Neural-network predictions (not calculations)

At the ML-r2SCAN+rVV10 level, single-layer MoSSe (Se side down) on a Ni(110) electrode shows a work of adhesion W$_{adh}$ for rigid separation of 1.41 J m⁻².